Output of a DFT surrogate (not simulated directly).

We ran ML-r²SCAN on the interchange of one Ni atom and one Tm atom in TmNiC2 in Amm2 (charge: 0) and found that its formation energy of a close antisite pair is 7.02 eV.
We ran ML-r²SCAN on the interchange of one Al atom and one Rh atom in AlZn2Ag3Rh in R3m (charge: 0) and found that its formation energy of a close antisite pair is 0.80 eV.
When the interchange of one Sc atom and one Si atom in Sc2SiTe5 in P1 (charge: 0) is calculated with ML-r2SCAN+rVV10, the formation energy of a close antisite pair is 1.41 eV.
When the interchange of one Y atom and one Zr atom in ZrY3 in Pm-3m (charge: 0) is calculated with ML-r²SCAN, the formation energy of a close antisite pair is 0.34 eV.
When the interchange of one Ti atom and one Nb atom in TiNb6Ga in Amm2 (charge: 0) is calculated with ML-r²SCAN, the formation energy of a close antisite pair is -0.24 eV.
When the interchange of one Fe atom and one Nd atom in neodymium ferrite in R-3c (charge: 0) is calculated with ML-r²SCAN, the formation energy of a close antisite pair is 3.89 eV.
When the interchange of one Cu atom and one Ge atom in Sc2CuGe in P2_1/m (charge: 0) is calculated with ML-r²SCAN, the formation energy of a close antisite pair is 0.54 eV.
We ran ML-r²SCAN on the interchange of one B atom and one Ti atom in Ti30Al6Hg4B35 in Cmcm (charge: 0) and found that its formation energy of a close antisite pair is 4.37 eV.
We ran ML-r2SCAN+rVV10 on the interchange of one Zn atom and one Se atom in ordered ZnSe0.75S0.25 in I-42m (charge: 0) and found that its formation energy of a close antisite pair is 5.92 eV.
When Au and Ca on each other's sites in Ca2LaAu3 in P21/m (charge: 0) is calculated with ML-r²SCAN, the formation energy of a close antisite pair is 1.75 eV.
When the interchange of one Os atom and one As atom in OsAsO in P2_1/c (charge: 0) is calculated with ML-r²SCAN, the formation energy of a close antisite pair is 4.50 eV.
When the interchange of one Os atom and one Ti atom in TiOs3B4 in Pm (charge: 0) is calculated with ML-r²SCAN, the formation energy of a close antisite pair is 1.06 eV.